Within ML-r2SCANh, Mo1 O40 Ta7 V7 Zr1 [#1] is found to have a formation energy of -2.83 eV per atom.